Values estimated by a neural network for real and hypothetical materials (not first-principles results):

[ML-r²SCAN+rVV10] C6H4I2GeO2 [P21/c, monoclinic]: valence-band hole effective mass = 2.49 m_e